Estimates, from a fitted model

Columns: ML-estimated bandgap [eV]; ML-estimated Debye characteristic temperature [K]; ML-estimated high-frequency dielectric constant
LiFeN, 0.77, 481, 9.3
MgCl1.96Br0.04, 7.48, 284, 2.84
MnAsSeS2, 1.64, 224, 8.4
NaGaGeO4, 5.13, 366, 2.62
Ba3Er2As4S16, 2.47, 229, 5.2
Mg3Te4, 1.39, 191, 8.1
Al5Ga18N23, 3.86, 665, 4.84
VCd2SbO6, 2.61, 384, 4.65